ML-r2SCAN with spin–orbit coupling predicts that As3Ca6Cl2H [P-3m1] has a k-linear spin-splitting coefficient of the valence band of 0.0000 eV Å.

ML-r2SCAN+rVV10 predicts that GeSb4Se7 [P-3m1] has a bulk modulus B of 34 GPa.

ML-r²SCAN predicts that VNi2 [P-3m1] has a R at λ = 650 nm of 59.2 %.

ML-r2SCAN shifted to the HSE06 gap with spin–orbit coupling gives ErHg7In14Se31Tl3 [P1] a refractive index n (λ → ∞) of 2.75.

ML-r2SCAN+rVV10 with HSE06 band edges predicts that magnesium on the indium site (Mg_In) in CdInSbTe [R3m] (remark: further charges may be stable) has an acceptor level (0/-) below Ec of 0.80 eV.

ML-r²SCAN gives AgMgScSn [Pmmm] a universal elastic anisotropy (AU) of 0.43.

ML-r2SCAN+U predicts that Hf3Mn2NiO24P6 [R3] (T/K = 300) has a Cv-weighted anharmonic phonon linewidth as % of frequency of 3.58.

ML-r²SCAN gives Al5BaPdRh [Imm2] a DOS(EF) (with SOC) of 0.394 per eV per atom.

ML-r²SCAN gives Ir3RhY4 [P4/mmm] a volume of 20.0 Å³/atom.

ML-r2SCAN with spin–orbit coupling gives Cl6K4Sr [Cmcm] a spin splitting of the conduction band of 0.0 meV.

ML-r2SCAN+U shifted to the HSE06 gap gives BFe2O6Zn [Pm] a direct absorption edge (α = 10 μm⁻¹) of 1.41 eV.

ML-r²SCAN gives PdTeZr [F-43m] an effective LO phonon energy ħω_LO of 25.3 meV.

ML-r2SCAN+U predicts that the (101) CdCo4F28Hg4Sr3 surface [Imma] has an occupied surface-state level above the bulk VBM of 0.429 eV.

ML-r²SCAN predicts that IrS8Tl4 [R-3m] has a σ_abs/V for a small spherical nanoparticle in water at λ = 400–700 nm of 7.50 μm²/μm³.

ML-r²SCAN predicts that C4Mg3O12Sr [R32] has a longitudinal wave velocity of 7.29 km/s.

ML-r2SCAN with spin–orbit coupling gives C32H40N2O2 [P-1] a r2SCAN band gap with spin-orbit coupling of 2.50 eV.